Machine-learning estimates, not calculations

2H-WS2 [P63/mmc, hexagonal], Li-Re pair (Li_{W}–Re_{W}) by surrogate HSE06 (remark: shallow levels aren't counted) => acceptor level (−1/0) above Ev 0.25 eV
orthorhombic YF3, migration of the Pt interstitial, +2 charge state by estimated r2SCAN => migration barrier 1.98 eV
4H-SiC, migration of the vanadium interstitial, -1 charge state by ML-HSE06 => migration barrier 2.86 eV
alpha-Al2O3 [R-3c], Fe on Al's site next to interstitial N by ML-HSE06 => binding energy Eb (> 0 is attractive) for neutral defects 0.78 eV
tetragonal SrTiO3 [I4/mcm], Sc on Ti's site next to Ta on Sr's site by estimated HSE06 => binding energy Eb (> 0 is attractive) for (Sc_{Ti}-Ta_{Sr})^• formed from Sc_{Ti}′ + Ta_{Sr}^•• 0.15 eV
wurtzite GaN [P63mc], Hf on Ga's site next to interstitial F by surrogate HSE06 (remark: shallow levels aren't counted) => donor level (0/+1) above Ev 0.23 eV
C-type Sc2O3, In-Zr pair (In_{Sc}–Zr_{Sc}) by surrogate HSE06 => binding energy Eb (> 0 is attractive) for (In_{Sc}-Zr_{Sc})′ formed from In_{Sc}^× + Zr_{Sc}′ 0.31 eV
zincblende InP [F-43m, cubic], Ge-W pair (Ge_{In}–W_{In}) by ML-predicted HSE06 (remark: shallow levels aren't counted) => double donor level (+1/+2) above Ev 1.04 eV
c-In2O3, Ca-Li pair (Ca_{In}–Li_{In}) by surrogate HSE06 => binding energy Eb (> 0 is attractive) for n-type limit, EF = Ec -0.73 eV
2H-MoS2 [P63/mmc, hexagonal], Hf-F pair (Hf_{Mo}–F_{i}) by ML-HSE06 (remark: shallow levels aren't counted) => triple acceptor level (−3/−2) above Ev 1.11 eV
diamond-cubic Ge [Fd-3m], Sb on Ge's site next to Se on Ge's site by ML-estimated HSE06 => binding energy Eb (> 0 is attractive) for (Sb_{Ge}-Se_{Ge})^• formed from Sb_{Ge}^• + Se_{Ge}^•• + 2 e⁻ 0.34 eV
AlAs [F-43m], Ta migration by the interstitial mechanism, zinc-blende, charge +5 by ML-r2SCAN => migration barrier 2.52 eV
romarchite (SnO), Te-vacancy pair (Te_{O}–v_{Sn}) by ML-HSE06 (remark: shallow levels aren't counted) => acceptor level (−1/0) above Ev 0.37 eV
Ga2O3 [C2/m], Re migration by the interstitial mechanism, β-phase, charge +1 by estimated r2SCAN => migration barrier 1.22 eV
monoclinic ordered Hf0.5Zr0.5O2 [Pc, monoclinic], Al-Ge pair (Al_{Zr}–Ge_{Zr}), ordered alloy by ML-predicted HSE06 => binding energy Eb (> 0 is attractive) for neutral defects 0.4 eV
zincblende Si0.5Ge0.5, Ag-O pair (Ag_{Si}–O_{i}), ordered alloy by surrogate HSE06 => binding energy Eb (> 0 is attractive) for (Ag_{Si}-O_{i})′ formed from Ag_{Si}′ + O_{i}^× 0.36 eV